Surrogate-model predictions

compound & functional & remark & work of separation W_sep [J m⁻²] \\
\hline
cubic cobalt disilicide (110) on top of rhombohedral germanium telluride (11-20) & ML-predicted r²SCAN+rVV10 & this method failed a lab check: work of separation & 1.43 \\
Fm-3m Pt(111) on F-43m BAs(110) & ML-predicted r²SCAN+rVV10 & this method failed a lab check: work of separation & 2.96 \\
I41/amd YSi2(103) on I4/mmm Pt2Si(112) & ML-predicted r²SCAN+rVV10 & - & 2.49 \\
P21/m HfS3(001) on P42/mnm FeGa3(101) & ML-predicted r²SCAN+rVV10 & - & 1.18 \\
Pnma CuSbS2(001) on P4/nmm SnO(001) & ML-predicted r²SCAN+rVV10 & - & 0.38 \\
orthorhombic platinum silicide (100) on top of face-centered cubic palladium(110) & ML-predicted r²SCAN+rVV10 & - & 4.4 \\
full-Heusler Co2FeSi(111) on top of tetragonal Nb4O5(201) & ML-predicted r²SCAN+rVV10 & - & 2.72 \\
Pnma IrSi(010) on Pnma SrIn2O4(100) & ML-predicted r²SCAN+rVV10 & this method failed a lab check: work of separation & 2.43 \\
cubic LuPd(111) on top of hexagonal hafnium(10-11) & ML-predicted r²SCAN+rVV10 & - & 3.17 \\
P-62m Pd2Ge(11-21) on Pm-3m YbIn(110) & ML-predicted r²SCAN+rVV10 & - & 2.44 \\
R-3m Sb(0001) on P63/mmc Nb2GaC(0001) & ML-predicted r²SCAN+rVV10 & - & 2.07 \\
hexagonal Nb5N6(0001) on top of rhombohedral Bi2Te2Se(0001) & ML-predicted r²SCAN+rVV10 & this method failed a lab check: work of separation & 1.47 \\
cubic calcium(111) on top of monoclinic lanthanum niobate (22-1) & ML-predicted r²SCAN+rVV10 & this method failed a lab check: work of separation & 1.44 \\
cementite-type Cr3C(010) on top of hexagonal Mo2GaC(0001) & ML-predicted r²SCAN+rVV10 & - & 6.23 \\
orthorhombic ruthenium diboride (001) on top of cubic iridium(111) & ML-predicted r²SCAN+rVV10 & - & 3.78 \\
cubic rhodium silicide (111) on top of rhombohedral RbLaO2(0001) & ML-predicted r²SCAN+rVV10 & this method failed a lab check: work of separation & 0.61 \\
cubic dititanium carbide (111) on top of A-Nd2O3(0001) & ML-predicted r²SCAN+rVV10 & this method failed a lab check: work of separation & 2.53 \\
Fm-3m ThO2(111) on Cmc21 Al4CO4(110) & ML-predicted r²SCAN+rVV10 & - & 1.32 \\
cubic ScPt(110) on top of rhombohedral neodymium aluminate (10-14) & ML-predicted r²SCAN+rVV10 & this method failed a lab check: work of separation & 1.73 \\
rhombohedral KTbS2(0001) on top of trigonal CaMg2Sb2(0001) & ML-predicted r²SCAN+rVV10 & - & 0.29 \\
hexagonal rhenium(0001) on top of cubic neodymium hexaboride (111) & ML-predicted r²SCAN+rVV10 & - & 3.26 \\
Pnma Ni2Si(100) on I4/m Hf5Te4(100) & ML-predicted r²SCAN+rVV10 & - & 1.74 \\
D0a Cu3Al(100) on top of ζ-Fe2N-type divanadium carbide (010) & ML-predicted r²SCAN+rVV10 & - & 3.7 \\
body-centered cubic tungsten(100) on top of A15 trichromium silicide (100) & ML-predicted r²SCAN+rVV10 & - & 5.86 \\
cubic yttrium hexaboride (110) on top of cubic YbHg(110) & ML-predicted r²SCAN+rVV10 & - & 2.39 \\
tetragonal Y2BiO2(101) on top of rhombohedral NaErS2(0001) & ML-predicted r²SCAN+rVV10 & this method failed a lab check: work of separation & 1.24 \\
MgCu2-type YPt2(110) on top of L12 NbRh3(110) & ML-predicted r²SCAN+rVV10 & - & 4.61 \\
Im-3m Li(110) on Pnma Cr3C(001) & ML-predicted r²SCAN+rVV10 & - & 2.25 \\
H-phase Ti2AlN(10-10) on top of fcc copper(111) & ML-predicted r²SCAN+rVV10 & - & 2.11 \\
trigonal tantalum hemicarbide (10-10) on top of hexagonal tungsten diboride (10-12) & ML-predicted r²SCAN+rVV10 & - & 5.33 \\
Fm-3m Co(110) on Pm-3m CsBr(110) & ML-predicted r²SCAN+rVV10 & this method failed a lab check: work of separation & 0.55 \\
body-centered cubic tungsten(100) on top of cubic trimolybdenum silicide (100) & ML-predicted r²SCAN+rVV10 & - & 5.41 \\